# Approximate values from a learned model for materials that may not exist

When Y9Ir4In5 in I4/mmm is calculated with ML-r2SCAN, the elastic constant C13 is 58 GPa. We ran ML-r²SCAN+U on cesium potassium uranium chloride (Cs₂KUCl₆) in Fm3̄m, No. 225 and found that its saturation magnetization is 0.093 T. When intermetallic Y₁₂HfAl₃ in P4/mmm, No. 123 is calculated with ML-r2SCAN, the A^U is 0.41. When Dy₃Ti₃Fe₆MoPt₃ in P2, No. 3 is calculated with ML-r2SCAN, the figure of merit ρ_0λ is 25.1 ×10⁻¹⁶ Ω m². We ran ML-r²SCAN+rVV10 on barium lanthanum selenide (BaLa₂Se₄) in I4̄2d, No. 122 (300 K) and found that its thermal-conductivity-weighted median phonon lifetime is 7.2 ps. When WNi₄ on top of silicon(111), with interfacial N is calculated with ML-r²SCAN with HSE06 band edges (remark: this method failed a lab check), the hole injection barrier is 0.48 eV. We ran ML-r2SCAN on Y3Cr3Sb2W4O24 in Pc and found that its hydrostatic d coefficient magnitude is 1.87 pC/N. We ran ML-HSE06 on magnesium zinc phosphide (MgZn₂P₂) in P3̄m1, No. 164 and found that its electronic polarizability α_e is 15.3 Å³ per formula unit. When Ba2Zn3Sb2O8 in C2 is calculated with ML-r²SCAN+rVV10 shifted to the HSE06 gap, the predicted absorption edge offset above E_g is 0.181 eV. We ran ML-r²SCAN+rVV10 on CeSb₂O₆F₂ in P3̄m1, No. 164 and found that its energy separation between the two highest valence bands is 0.215 eV. When FeGeAsO₆ in P3̄1c, No. 163 is calculated with ML-r²SCAN+U, the largest atomic magnetic moment is 4.1 Bohr magnetons. When CaIrP in P4/nmm is calculated with ML-r²SCAN+rVV10, the 700–1350 nm absorption cross section per volume of a sphere in water in the small-particle limit is 5.71 μm²/μm³.